Calculated results with some random noise added

Crystal & Symmetry & Case & Method & Remark & Location of ε(+4/+2) above the valence band edge [eV] \\
\hline
InGaZnO4 & P2/m & empty In lattice site with N substituting for O as its nearest neighbour, an ordered alloy & approximate HSE06 & N_O–v_In(+4) may not be converged; N_O–v_In(+2) may not be converged & 0.8 \\